At the ML-r²SCAN and HSE06 level, rhombohedral Mg$_{2}$ScCr$_{3}$S$_{8}$ (R$\bar{3}$m) shows a normal-incidence reflectance below the band gap of 0.182.

According to ML-HSE06, tetragonal Ac$_{3}$Al$_{5}$Te$_{2}$Mo$_{2}$O$_{22}$ (I$\bar{4}$2m) has a normal-incidence reflectance below the band gap of 0.098.

At the ML-HSE06 level, P2Te2O9 (Cc) shows a normal-incidence reflectance below the band gap of 0.091.

According to ML-HSE06, triclinic AgGaTeS (P1) has a normal-incidence reflectance below the band gap of 0.215.

According to ML-PBEsol+U, tetragonal BaLaCuFeO$_{5}$ (P4mm) has a normal-incidence reflectance below the band gap of 0.199.

At the ML-HSE06 level, AgGaCl4 (P212121) shows a normal-incidence reflectance below the band gap of 0.069.

According to ML-r2SCAN, triclinic SrC$_{4}$O$_{6}$F$_{2}$ (P$\bar{1}$) has a normal-incidence reflectance below the band gap of 0.0474.

According to ML-r2SCAN, Y6MgSn2S14 (P3) has a normal-incidence reflectance below the band gap of 0.196.